Approximate values from a learned model for known or invented materials (not simulated directly).

With ML-r2SCAN+rVV10, we obtain for Al(001) on NiSi2(111) (fluorite structure) (remark: this method failed a lab check) a metal–substrate work of adhesion W$_{a}$ (not exceeding 2σ_metal) of 1.98 J/m². With ML-r2SCAN+rVV10, we obtain for Pt (111) bonded to PtSi (210) (remark: this method failed a lab check) a metal–substrate work of adhesion W$_{a}$ (not exceeding 2σ_metal) of 3.57 J/m². Calculations on Fe (110) bonded to Sr-terminated SrVO$_{3}$ (001) with ML-r2SCAN+rVV10 (remark: this method failed a lab check) yield a metal–substrate work of adhesion W$_{a}$ (not exceeding 2σ_metal) of 1.32 J/m². With ML-r2SCAN+rVV10, we obtain for Al$_{3}$Sc (111) bonded to WSi$_{2}$ (001) (remark: this method failed a lab check) a metal–substrate work of adhesion W$_{a}$ (not exceeding 2σ_metal) of 2.74 J/m². With ML-r2SCAN+rVV10, we obtain for Ni (111) bonded to HfSi (210) (remark: this method failed a lab check) a metal–substrate work of adhesion W$_{a}$ (not exceeding 2σ_metal) of 3.95 J/m². With ML-r2SCAN+rVV10, we obtain for Ca(111) on VN(110) (rock salt structure) (remark: this method failed a lab check) a metal–substrate work of adhesion W$_{a}$ (not exceeding 2σ_metal) of 1.12 J/m². Calculations on Au (111) bonded to SrF$_{2}$ (111) with ML-r2SCAN+rVV10 (remark: this method failed a lab check) yield a metal–substrate work of adhesion W$_{a}$ (not exceeding 2σ_metal) of 0.424 J/m². With ML-r2SCAN+rVV10, we obtain for Al3Sc(111) on IrSi(010) (MnP structure) (remark: this method failed a lab check) a metal–substrate work of adhesion W$_{a}$ (not exceeding 2σ_metal) of 3.12 J/m².